ML estimates for real and hypothetical materials.

When monoclinic Mg5SnBr12 (space group C2/m) is calculated with ML-r²SCAN+rVV10, the average electron effective mass is 0.95 m₀.
When the (110) surface of Fe9Ti4Zn5 (space group I4/mmm) is calculated with ML-r2SCAN, the work function Φ is 4.43 eV.
We ran ML-r2SCAN on the tetragonal NbVMo6(100) surface (space group P4/mmm) and found that its work function Φ is 4.48 eV.
When the monoclinic Ag4HgGe2S7(010) surface (space group Cc) is calculated with ML-r²SCAN+rVV10, the E_vac − E_VBM is 5.89 eV.
When Re(0001) on Ta3N5(110) (pseudobrookite structure) is calculated with ML-r²SCAN+rVV10 with HSE06 band edges, the n-type Schottky barrier is 0.42 eV.
When amorphous Zr49Cu49Al2 is calculated with ML-r2SCAN (remark: a learned potential made the glass), the formation energy E_f is -0.06 eV/atom.
We ran ML-r²SCAN with HSE06 band edges on the Li interstitial in orthorhombic Sc2S3 (space group Fddd) (remark: further charges may be stable) and found that its charge-state transition level (+/0) referenced to the VBM is 1.96 eV.
We ran ML-r2SCAN on tetragonal LaCo4Ge6 (space group I-42m) and found that its predicted electronic band gap is 0.00 eV.
We ran ML-r²SCAN with hybrid band edges on a-Ge0.9Dy0.1O1.95 in contact with SiGe3 (remark: a learned potential made the glass; this method failed a lab check; 4f levels left out) and found that its conduction-band offset ΔE_c (insulator relative to the semiconductor) is 1.05 eV.
We ran ML-r²SCAN+rVV10 on tetragonal Cs2Mo6OsI20Br2 (space group I4/mmm) and found that its average electron effective mass is 4.7 m₀.
We ran ML-r²SCAN+rVV10 with HSE06 band edges on baddeleyite-type ZrO2 (001) covered by Al (111) and found that its n-type Schottky barrier is 0.90 eV.
When N on the Al site in cubic AlGa3N4 (space group P-43m) is calculated with ML-r²SCAN with HSE06 band edges (remark: further charges may be stable), the charge-state transition level (+/0) referenced to the VBM is 2.27 eV.
When the interface between crystalline Ti3ScC4 and a-ZrO2 is calculated with ML-r2SCAN (remark: a learned potential made the glass; this method failed a lab check), the effective metal work function is 3.63 eV.
We ran ML-r2SCAN on orthorhombic Tc8AlGe2 (space group Immm) and found that its plasma energy is 3.70 eV.
When monoclinic Zn8In7RhS16F8 (space group P2) is calculated with ML-HSE06, the formation enthalpy is -1.26 eV/atom.
When amorphous Zr58C42 oxide is calculated with ML-r²SCAN+rVV10 (remark: a learned potential made the glass), the density is 4.55 g/cm³.